Machine-learning estimates, not calculations

We ran ML-estimated r²SCAN+rVV10 on ZrSiS (001) grown on LaRh₂ (111) and found that its work of separation W_sep is 1.78 J/m2.

When Ga (111) grown on Nb₃Te₄ (101̄0) is calculated with ML-estimated r²SCAN+rVV10, the work of separation W_sep is 1.25 J/m2.

When ZrTe₅ (010) grown on Pt₂Si₃ (0001) is calculated with ML-estimated r²SCAN+rVV10, the work of separation W_sep is 0.89 J/m2.

When Bi (0001) grown on CoAl (100) is calculated with ML-estimated r²SCAN+rVV10, the work of separation W_sep is 2.62 J/m2.

When Gd₂BiO₂ (001) grown on ZnIn₂Te₄ (100) is calculated with ML-estimated r²SCAN+rVV10 (remark: this method failed a lab check: work of separation), the work of separation W_sep is 1.72 J/m2.

When PdGe (011) grown on Mo₃Ga (111) is calculated with ML-estimated r²SCAN+rVV10, the work of separation W_sep is 3.69 J/m2.

We ran ML-estimated r²SCAN+rVV10 on Pm-3n Mo3Ga(100) on P41212 SiO2(001) (remark: this method failed a lab check: work of separation) and found that its work of separation W_sep is 3.2 J/m2.

We ran ML-estimated r²SCAN+rVV10 on Sc (0001)/CeO₂ (111) (remark: this method failed a lab check: a work of adhesion's change between two substrates) and found that its work of separation W_sep is 3.46 J/m2.

When TmAu (111) grown on MgBe₂N₂ (0001) is calculated with ML-estimated r²SCAN+rVV10 (remark: this method failed a lab check: work of separation), the work of separation W_sep is 1.29 J/m2.

When Hf₃Ge₂ (100) grown on AlB2-type YSi₂ (101̄1) is calculated with ML-estimated r²SCAN+rVV10, the work of separation W_sep is 2.6 J/m2.

When CoPt (001) grown on ZrN (100) is calculated with ML-estimated r²SCAN+rVV10, the work of separation W_sep is 2.95 J/m2.

We ran ML-estimated r²SCAN+rVV10 on TiN (100) grown on ThSe (100) and found that its work of separation W_sep is 1.23 J/m2.

When PtSb (101̄0) grown on RbAu (100) is calculated with ML-estimated r²SCAN+rVV10 (remark: this method failed a lab check: work of separation), the work of separation W_sep is 0.99 J/m2.

When Co₂FeSi (111) grown on NaLuS₂ (0001) is calculated with ML-estimated r²SCAN+rVV10 (remark: this method failed a lab check: work of separation), the work of separation W_sep is 0.75 J/m2.

When Ag (111) grown on ZrPtGe (101) is calculated with ML-estimated r²SCAN+rVV10, the work of separation W_sep is 2.19 J/m2.

We ran ML-estimated r²SCAN+rVV10 on Tl (101̄1) grown on FePt (001) and found that its work of separation W_sep is 2.4 J/m2.

We ran ML-estimated r²SCAN+rVV10 on NbC (100) grown on Pd₃S (110) and found that its work of separation W_sep is 2.18 J/m2.

When Fm-3m Cu(110) on P213 FeSi(110) is calculated with ML-estimated r²SCAN+rVV10 (remark: this method failed a lab check: work of separation), the work of separation W_sep is 3.52 J/m2.

When Sr (111)/Y₂Si₂O₇ (111) is calculated with ML-estimated r²SCAN+rVV10 (remark: this method failed a lab check: a work of adhesion's change between two substrates), the work of separation W_sep is 0.94 J/m2.

We ran ML-estimated r²SCAN+rVV10 on LaS (100) grown on Y₂Si₂O₇ (110) (remark: this method failed a lab check: work of separation) and found that its work of separation W_sep is 0.84 J/m2.

We ran ML-estimated r²SCAN+rVV10 on Hf₂S (0001) grown on LaMg (100) and found that its work of separation W_sep is 2.79 J/m2.

When YSi (001) grown on TiC (100) is calculated with ML-estimated r²SCAN+rVV10, the work of separation W_sep is 1.94 J/m2.

When TaAs₂ (201̄) grown on Hf₂Si (101) is calculated with ML-estimated r²SCAN+rVV10, the work of separation W_sep is 2.92 J/m2.

When P63/mmc Nb4AlC3(0001) on I4/mmm NbGa3(101) is calculated with ML-estimated r²SCAN+rVV10, the work of separation W_sep is 3.77 J/m2.